Estimates, from a fitted model

# ML-estimated lattice thermal conductivity [W/(m K)]
ytterbium calcium iron phosphide (Yb0.8648Ca0.0752Fe4P12.07) | 8.3
Sc9Mo4Pd | 4.67
lead tin sulfide (Pb0.86Sn0.14S) | 0.86
barium platinum oxide (BaPtO3) | 5.9
lanthanum ruthenium iron antimonide (La0.89Ru1.2Fe2.8Sb12.02) | 1.51
TiTeS | 3.72
sodium iron silver sulfide (Na6Fe5Ag3S12) | 1.33
LuMgSn intermetallic (F-43m) | 4.58
copper indium aluminum telluride (CuIn0.58Al0.42Te2) | 4.10
copper indium aluminum telluride (CuIn0.63Al0.37Te2) | 3.90
ErAu0.9Cu0.1Sb2 | 1.36
Ga3GeSbTe7 (P-3m1) | 0.86
magnesium cadmium antimonide (MgCd2Sb2) (P-3m1) | 0.72
VFe1.078SbRu0.022 (F-43m) | 9.9
niobium cobalt nickel antimonide (Nb0.85Co0.92Ni0.08Sb) | 3.52
As2PdY | 2.70